{"compound": "C7H4N3OTl", "space_group": "P-1", "system": "(001) surface, from the bulk band edges", "method": "ML-HSE", "ionization energy [eV]": 5.8}
{"compound": "amorphous Si0.9Y0.1O1.323N0.418", "method": "ML-r²SCAN+rVV10", "remark": "a learned potential made the glass", "Young's modulus [GPa]": 104}
{"compound": "amorphous SiO2/HfO2 with an oxide layer of 75% Gd and 25% Li", "method": "ML-r²SCAN", "remark": "a learned potential made the glass; this method failed a lab check; the HfO2 is largely crystalline", "threshold shift [V]": -0.62}
{"compound": "CrNiPd3Au3", "space_group": "P21", "method": "ML-r²SCAN", "plasma frequency [eV]": 3.5}